Estimates, from a fitted model

# ML-estimated modulus of compression [GPa]; ML-estimated elastic modulus E [GPa]; ML-estimated formation enthalpy [eV/at.]; ML-estimated total thermal conductivity [W/(m K)]; ML-estimated Debye temperature [K]
Dy2Ga5PO13 | 150, 157, -2.77, 2.48, 460
SrAl2(GeO4)2 | 79, 94, -2.81, 2.69, 430
NaAlS2 | 34, 39.6, -1.47, 3.18, 320
Bi2Mo2O7 | 140, 179, -1.71, 2.29, 370
tetragonal Li8Si (I4/mmm) | 19, 25.3, -0.10, 16.7, 410
monoclinic CaHO2 (P21/c) | 40, 58, -2.17, 9.3, 400
KV2O5 | 38, 59, -2.48, 2.18, 350
Tb2Pd2S7 | 75, 84, -1.25, 3.85, 280
Rb4ZnW4O15 | 49, 62, -2.28, 1.09, 250
Mn(OK)2 | 44, 48.7, -1.72, 2.07, 310
Dy5In6La4 | 52, 64, -0.54, 4.42, 180
La4.8Ce0.2Ge3 | 52, 70, -0.82, 0.95, 210
Fe3P0.1S0.9 | 140, 132, -0.22, 2.54, 340
tetragonal Zr0.82Sc0.18O1.9615 (P42/nmc) | 180, 209, -3.78, 2.78, 540
AuMoNb | 210, 222, -0.11, 35.9, 290
V4Os3O16 | 130, 165, -1.83, 7.0, 430
Sr12TaAlAu4O22 | 110, 133, -2.55, 1.45, 360
ScNiS2 | 90, 109, -1.46, 3.86, 380
Cd2SmTmZn | 62, 81, -0.42, 16.9, 220
SnS1.92Se0.08 | 30, 52, -0.52, 3.40, 230
monoclinic SrNiSi2O6 (C2/c) | 110, 158, -2.88, 3.96, 560
Ba3MoTa0.04Nb0.96O8.5 | 69, 101, -2.96, 1.10, 320
Ru0.8Ir0.2 | 320, 491, -0.01, 86, 500
Rb2CuTcF8 | 30, 36.2, -2.48, 1.00, 240